Properties predicted by machine learning for possibly hypothetical materials (not calculations)

* CaThN2 [R-3m, rhombohedral]: ML-r2SCANh static dielectric constant ε_0 45
* In4Ga2Si2S13 [P-1, triclinic]: ML-r2SCAN and r2SCAN+rVV10 static dielectric constant ε_0 11
* LaAl2N3 [P-3m1, trigonal]: ML-DFT-r2SCAN static dielectric constant ε_0 34
* Ca2Y2Sc2HfTiO12 [P2_1/c, monoclinic]: ML-DFT-r2SCAN static dielectric constant ε_0 39
* MgGeTe2 [R3m, rhombohedral]: ML-r2SCAN and r2SCAN+rVV10 static dielectric constant ε_0 40
* Ca2Mn9Sn3Ge3O26 [P4mm, tetragonal]: ML-r2SCAN+U and HSE06 static dielectric constant ε_0 14
* ThPt2Se2S2 [Cm, monoclinic]: ML-DFT-r2SCAN static dielectric constant ε_0 17
* AlVO(BO3) [Pnma]: ML-r2SCAN+U+rVV10 and HSE06 static dielectric constant ε_0 7
* SrNi2O4 [I4_1/a, tetragonal]: ML-PBEsol+U static dielectric constant ε_0 14
* SrZn3W4O16 [P2]: ML-DFT-r2SCAN static dielectric constant ε_0 18
* RbKAgO(NO3) [P4, tetragonal]: ML-DFT-r2SCAN static dielectric constant ε_0 7
* Ba2Gd2TaClO7 [P1]: ML-DFT-r2SCAN static dielectric constant ε_0 24
* La3AlB2H2O10 [P-1, triclinic]: ML-DFT-r2SCAN static dielectric constant ε_0 14
* CaGeTe2 [Pm, monoclinic]: ML-r2SCAN+rVV10 static dielectric constant ε_0 30
* Li4BiCuO6 [C2, monoclinic]: ML-PBE0 static dielectric constant ε_0 17
* Ag3NbTe2S2 [P1]: ML-r2SCAN and r2SCAN+rVV10 static dielectric constant ε_0 8